1. glassy Si0.91W0.09OxNy (N/(N+O) = 0.35): ML-r2SCAN+rVV10 (remark: a learned potential made the glass) formation energy -2.13 eV/atom
2. amorphous Ga78Nb19Si3 oxide: ML-r2SCAN+rVV10 (remark: a learned potential made the glass) formation energy -2.23 eV/atom
3. amorphous Sc50Hf42Al8 oxynitride with 62% N: ML-r2SCAN+rVV10 (remark: a learned potential made the glass) formation energy -2.47 eV/atom
4. amorphous Sn63S37 oxide: ML-r2SCAN+rVV10 (remark: a learned potential made the glass) formation energy -1.74 eV/atom
5. glassy Hf0.64Al0.21Zr0.15OxNy (N/(N+O) = 0.38): ML-r2SCAN+rVV10 (remark: a learned potential made the glass) formation energy -2.82 eV/atom
6. amorphous Ag11In10Se79: ML-r2SCAN+rVV10 (remark: a learned potential made the glass) formation energy -0.07 eV/atom
7. glassy Ge0.76Mg0.17Hf0.07O1.83: ML-r2SCAN+rVV10 (remark: a learned potential made the glass) formation energy -2.04 eV/atom
8. glassy Zn0.36In0.28Si0.23Ge0.13O1.5: ML-r2SCAN+rVV10 (remark: a learned potential made the glass) formation energy -2.03 eV/atom
9. amorphous Hf66La26Si8 oxide: ML-r2SCAN+rVV10 (remark: a learned potential made the glass) formation energy -3.71 eV/atom
10. glassy As22Ge22In29Se27: ML-r2SCAN+rVV10 (remark: a learned potential made the glass) formation energy -0.22 eV/atom
11. melt-quenched amorphous B21Co77Mo2: ML-r2SCAN meta-GGA (remark: a learned potential made the glass) formation energy 0.04 eV/atom
12. glassy Al0.46Ta0.32La0.22O1.82: ML-r2SCAN+rVV10 (remark: a learned potential made the glass) formation energy -3.30 eV/atom
13. melt-quenched amorphous B16Co66Mg18: ML-r2SCAN meta-GGA (remark: a learned potential made the glass) formation energy 0.04 eV/atom
14. glassy Se91Sn9: ML-r2SCAN+rVV10 (remark: a learned potential made the glass) formation energy 0.00 eV/atom
15. glassy B26Mg35Ni16Si23: ML-r2SCAN meta-GGA (remark: a learned potential made the glass) formation energy -0.08 eV/atom
16. glassy P0.88Si0.12OxNy (N/(N+O) = 0.5): ML-r2SCAN+rVV10 (remark: a learned potential made the glass) formation energy -1.52 eV/atom
17. melt-quenched amorphous Al10Fe69Si21: ML-r2SCAN meta-GGA (remark: a learned potential made the glass) formation energy -0.10 eV/atom
18. glassy Ga38Te62: ML-r2SCAN+rVV10 (remark: a learned potential made the glass) formation energy -0.25 eV/atom
19. glassy Ge42Se49Te9: ML-r2SCAN+rVV10 (remark: a learned potential made the glass) formation energy -0.12 eV/atom
20. glassy Hf0.85Ti0.1Al0.05O1.975: ML-r2SCAN+rVV10 (remark: a learned potential made the glass) formation energy -3.67 eV/atom
21. amorphous B67Si33 at 2.507 g/cm³: ML-r2SCAN+rVV10 (remark: a learned potential made the glass) formation energy 0.29 eV/atom
22. glassy In14S77Sb9: ML-r2SCAN+rVV10 (remark: a learned potential made the glass) formation energy -0.18 eV/atom
23. glassy Zr0.82Al0.14La0.04O1.91: ML-r2SCAN+rVV10 (remark: a learned potential made the glass) formation energy -3.62 eV/atom
24. melt-quenched amorphous Cu73Mo27: ML-r2SCAN meta-GGA (remark: a learned potential made the glass) formation energy 0.25 eV/atom
25. amorphous Ge45As11Te33Se11: ML-r2SCAN+rVV10 (remark: a learned potential made the glass) formation energy 0.04 eV/atom
26. glassy Al0.51Y0.31Hf0.18OxNy (N/(N+O) = 0.33): ML-r2SCAN+rVV10 (remark: a learned potential made the glass) formation energy -2.82 eV/atom
27. amorphous Hf68Mg23Sr9 oxynitride with 6% N: ML-r2SCAN+rVV10 (remark: a learned potential made the glass) formation energy -3.43 eV/atom
28. amorphous Zr81B10Te9 oxide: ML-r2SCAN+rVV10 (remark: a learned potential made the glass) formation energy -3.32 eV/atom
29. amorphous Ge51As36Se13: ML-r2SCAN+rVV10 (remark: a learned potential made the glass) formation energy 0.07 eV/atom
30. amorphous Ge68H25N7 at 2.264 g/cm³: ML-r2SCAN+rVV10 (remark: a learned potential made the glass) formation energy 0.23 eV/atom
31. amorphous Mg29Al27Si26Ga18 oxide: ML-r2SCAN+rVV10 (remark: a learned potential made the glass) formation energy -2.85 eV/atom
32. glassy Zr0.56Ti0.4Ta0.04O2.02: ML-r2SCAN+rVV10 (remark: a learned potential made the glass) formation energy -3.50 eV/atom